Every entry in this file is a machine-learned estimate of what the listed functional would return, not a calculated or measured result. Some random noise has been added.

For the interface between Pd(111) and SrSnO3(001) (orthorhombic perovskite structure) containing 5.4 atoms/nm² of F (remark: not checked against measurements), the work of separation at the ML-r2SCAN level of theory is 1.83 J/m2.
Result for CuZn(110) on TaSi2(11-21) (C40 structure) with 0.40 ML of Mg where the two meet (remark: not checked against measurements), ML-r2SCAN level, relaxed separation energy per unit area: 1.95 J/m2.
According to ML-r2SCAN, the separation energy per unit area (after relaxation, impurity kept on the side that minimizes the energy) for the In(101)/sinoite-type Si2N2O(010) interface with 2.3 atoms/nm² of N (remark: not checked against measurements) equals about 1.78 J/m2.
The value we adopt for the ML-r2SCAN+rVV10 work of separation (relaxed separated slabs minus the joined interface, per unit area, with the impurity on its preferred side) of an interface holding 12.1 atoms of Mn per square nanometre between CuZn(110) and MoB2(01-12) (rhombohedral MoB2 structure) (remark: this method has passed no lab check, and failed one on pairs that react) is 3.9 J/m².
For the Cu(001)/B-ended aluminium diboride-type TiB2(0001) interface with C at a coverage of 1/3 ML (remark: this method has passed no lab check, and failed one on pairs that react), we find the ML-r2SCAN+rVV10 work of separation to be about 3.35 J/m2.
Using ML-r2SCAN+rVV10, we find that the relaxed film-substrate work of separation for the Pt(001)/KCl(110) (rock salt structure) interface with 12.4 P atoms per square nanometre (remark: this method failed a lab check: a work of adhesion's change between two substrates) is 0.5 J/m².
The ML-r2SCAN number for the relaxed work of separation (impurity left on the energetically preferred surface) of the Mo(110)/Hf-ended SrHfO3(101) (orthorhombic perovskite structure) interface after the addition of C at a coverage of 0.89 ML (remark: not checked against measurements) is 0.20 J/m2.
Evaluating the relaxed interfacial work of separation for Os(0001) bonded to caesium chloride-type RuSi(110) with O at a dose of 4.8e14 cm^-2 in between (remark: this method has passed no lab check, and failed one on pairs that react) with ML-r2SCAN+rVV10 gives 2.3 J/m2.
With exchange and correlation described by ML-r2SCAN+rVV10, the work of separation (relaxed, with the impurity staying on whichever surface gives the lower energy) for Cu(001) on TaN(110) (rock salt structure) with N at 2.4 atoms per nm² between them (remark: this method has passed no lab check, and failed one on pairs that react) is 2.6 J/m².
